Estimates, from a fitted model

# ML-estimated band gap [electron-volts]; ML-estimated Debye temperature [K]
Na4Hf2I10O | 2.65 117
N$_{13}$Nd$_{3}$Ta$_{6}$ | 1.35 454
CsAg$_{3}$O$_{2}$ | 1.96 133
K$_{3}$Ba$_{3}$Sb$_{4}$In | 0.95 164
LiV$_{3}$(BiO$_{3}$)$_{4}$ | 1.85 323
B$_{5}$FS$_{15}$Zn$_{8}$ | 3.30 318
RbAg$_{7}$TeS$_{6}$ | 1.31 160
orthorhombic ZrScAgS$_{4}$ (space group Imma, No. 74) | 1.61 268
AlSi$_{2}$PO$_{8}$ | 8.31 540
Cs$_{2}$Mg$_{2}$Mo$_{3}$O$_{12}$ | 4.08 269
Cs2SnBr2.15Cl3.85 | 3.83 124
Ba$_{3}$Zr$_{1.95}$Nb$_{0.05}$S$_{7}$ | 1.19 281
CaCl$_{1.4}$Br$_{0.6}$ | 7.03 224
tetragonal Na$_{0.4}$K$_{0.6}$Ag$_{2}$PSe$_{4}$ (space group I$\bar{4}$2m, No. 121) | 2.18 174
MnC2(ON)2 | 4.59 344
ZnSb2S4 | 1.79 206
Nd$_{0.03}$Sm$_{1.97}$O$_{3}$ | 4.90 368
Ba2SiCu2(SO)2 | 3.00 291
In$_{0.8}$Ga$_{0.2}$As$_{0.8}$Sb$_{0.2}$ | 0.38 245
Pb0.57Mg0.43S | 1.73 249
Zn$_{3}$Cd$_{0.97}$Ca$_{0.03}$O$_{4}$ | 2.75 362
CsDyPb$_{3}$S$_{5}$ | 1.65 178
CuGeKSe$_{3}$ | 1.52 192
C$_{2}$H$_{6}$OGe | 5.87 244